Calculated results with some random noise added

Task: estimate the approximate HSE06 result for Ga_Al–C_Al in alpha-Al₂O₃ (R-3c, #167) (remark: C_Al–Ga_Al(-4) has rearranged away from the named sites; the host may rearrange around C_Al–Ga_Al(-4); C_Al–Ga_Al(-4) may not be converged; C_Al–Ga_Al(-5) can rearrange into a lower defect; C_Al–Ga_Al(-5) has rearranged away from the named sites; the host may rearrange around C_Al–Ga_Al(-5); some electrons of C_Al–Ga_Al(-5) may be the host's own; C_Al–Ga_Al(-5) may not be converged).
Answer: transition level above valence band (-4/-5) 8.25 eV

Task: estimate the approximate HSE06 result for In on Hf's site next to S on O's site in monoclinic HfO2 (P21/c) (remark: a level of In_Hf–S_O may be missing).
Answer: binding energy (positive if they attract) (Fermi level at the conduction band's bottom) 0.78 eV